Surrogate-model predictions

{"formula": "alpha-Al2O3", "sg": "R-3c", "case": "O on Al's site next to interstitial O", "xc": "surrogate HSE06", "complex binding energy, O_Al(+1) + O_i(+1) → O_Al–O_i(+2) [eV]": 1.63}
{"formula": "3C-SiC", "case": "As_Si-Cl_C pair", "xc": "surrogate HSE06", "binding energy (positive if they attract) (between neutral defects) [eV]": 0.91}
{"formula": "diamond cubic Si", "sg": "Fd-3m", "case": "interstitial Fe next to interstitial Fe", "xc": "ML-estimated HSE06", "defect-pair binding energy for Fe_i(0) + Fe_i(0) → Fe_i–Fe_i(0) [eV]": 0.35}
{"formula": "molybdenite (MoS2)", "sg": "P63/mmc", "case": "Te substituting for S as a nearest neighbour of Ga on the Mo sublattice", "xc": "ML-predicted HSE06", "reaction energy gain for Ga_Mo(-2) + Te_S(0) → Ga_Mo–Te_S(-2) [eV]": 0.31}